According to ML-r2SCAN, B2 Ba2 F1 O6 Y1 (space group P21/m, monoclinic) has a clamped-ion permittivity ε_∞ computed with the r2SCAN functional of 3.04.
According to ML-r²SCAN with HSE06 band edges, Er on Ce's site in CeO2 (space group Pbca) (in the growth that favours it most) (remark: further charges may be stable) has a defect formation energy at mid-gap of 0.60 eV.
According to ML-r²SCAN+rVV10 with HSE06 band edges, Ag(100) on a Bi12GeO20(110) substrate (remark: this method failed a lab check) has an E_c − E_F at the interface of 0.98 eV.
At the ML-r2SCAN level, cadmium orthovanadate (Cd3V2O8) (space group Cmce, orthorhombic) (temp. 300 K) shows a phonon thermal conductivity of the isotopically pure crystal of 2.34 W/(m K).
At the ML-r²SCAN+rVV10 level, amorphous Bi49Co37Nb14 oxide (remark: a learned potential made the glass) shows an energy of formation ΔE_f of -1.73 eV/atom.
At the ML-r2SCAN level, ZnO(0001) with a Ni3Si overlayer shows a γ_int of 1.55 J/m².
According to ML-r2SCAN, non-crystalline P0.4O0.17H0.43 (density 1.826 g/cm³) (remark: a learned potential made the glass) has a dielectric constant κ (static) of 6.36.
According to ML-HSE06, H at an interstitial site in Ag1 In1 S1 Se1 (space group I212121, orthorhombic) (remark: further charges may be stable) has a (+1/0) defect level above the top of the valence band of 1.25 eV.